Estimates, from a fitted model

Columns: ML-estimated energy gap [eV]; ML-estimated formation enthalpy [eV/at.]; ML-estimated volume per atom [Å³]; ML-estimated incompressibility [GPa]
PPdO = 1.70 -1.17 14.1 95
Na2BeGe2S6 = 3.15 -0.89 22 28.3
SrZr4(PO4)6 = 5.73 -3.10 14.5 57
Li2SrTe4Ge = 1.16 -0.94 29 26.5
orthorhombic Ge0.05Sn0.95S (Pnma) = 1.12 -0.52 24 35.0
BaHfGe0.6Si0.4O5 = 5.36 -3.25 14.4 115
Rb9Tm13O24 = 5.46 -3.24 16.4 93
ZnTiSe3 = 0.64 -1.05 22 42.9
Eu0.85Ba0.15F3 = 4.41 -4.04 13.6 73
Al2SbSi3 = 0.93 -0.09 23 74
CsGdHgS3 = 3.19 -1.49 28 33.1
PdICl = 1.69 -0.43 28 17.5
RbGaSe3 = 2.05 -0.89 30 18.8
Sc0.2Ga1.8HgS4 = 2.76 -0.81 22 47.0
Be2La1.6Nd0.4O5 = 5.57 -3.46 11.6 148
TmAlV2O8 = 3.28 -2.98 12.1 140
Ca2ClN = 3.05 -1.81 19.1 66
La6TiMn4Co3O21 = 1.28 -2.86 11.7 154
Mg3TlCd3In5S14 = 2.63 -0.95 23 49.6
Rb2Na0.04Li0.96AsO4 = 5.24 -2.04 16.8 36.7
orthorhombic TbOCuS3 (Cmcm) = 1.53 -1.49 17.9 71
CuBZnSeF3 = 3.38 -1.90 15.3 48.6
KNaSrFeH7 = 2.33 -0.39 12.3 33.5
Bi0.9Sb1.1Te2S = 0.30 -0.19 30 42.5